Task: estimate the ML-HSE06 result for triclinic SrAl2Se3Te (space group No. 1).
Answer: estimated band gap 3.23 eV

Task: estimate the ML-HSE06 result for monoclinic Rb2GeOSe2 (space group No. 12).
Answer: estimated band gap 3.32 eV

Task: estimate the ML model of an optimally tuned hybrid with spin-orbit coupling result for monoclinic Na6Mg6Sb2AsP3 (space group No. 10).
Answer: estimated band gap 1.97 eV

Task: estimate the ML-HSE06 result for triclinic NbRuS4 (space group No. 2).
Answer: estimated band gap 0.18 eV

Task: estimate the ML-HSE06 result for Cs2Ca3Br8 (space group C2/m).
Answer: estimated band gap 5.82 eV

Q: What does ML-HSE06 give for orthorhombic LaMgGaSe3 (space group No. 63)?
A: The estimated band gap is 1.84 eV.

Task: estimate the ML-HSE06 result for monoclinic Cd(O2)Cl2 (space group No. 12).
Answer: estimated band gap 4.62 eV

Task: estimate the ML-HSE06 result for orthorhombic SrCa3Lu8O16 (space group No. 31).
Answer: estimated band gap 5.25 eV

Q: What does ML-GW (G0W0@r²SCAN) give for tetragonal Zn2GeSiN4 (space group No. 82)?
A: The estimated band gap is 4.31 eV.

Q: What does ML-HSE06 give for hexagonal Ba2Ga4SiGe3 (space group No. 187)?
A: The estimated band gap is 0.00 eV.

Q: What does ML-HSE06 give for Nb3SeI4Cl3 (space group P3m1)?
A: The estimated band gap is 1.48 eV.

Q: What does ML-GW (G0W0@r²SCAN) give for C8H4Cu3N7 (space group C2/c)?
A: The estimated band gap is 2.89 eV.

Task: estimate the ML-HSE06 result for orthorhombic Ca5Sn2As3P3 (space group No. 55).
Answer: estimated band gap 0.85 eV

Q: What does ML-DD-r²SCANH with spin-orbit coupling give for Pr2O2Se (space group I4/mmm) (remark: 4f levels left out)?
A: The estimated band gap is 3.80 eV.

Q: What does ML-HSE06 give for Y2Te4SO14 (space group P3c1)?
A: The estimated band gap is 4.68 eV.

Q: What does ML-HSE06 give for cubic KGdS2 (space group No. 227)?
A: The estimated band gap is 3.15 eV.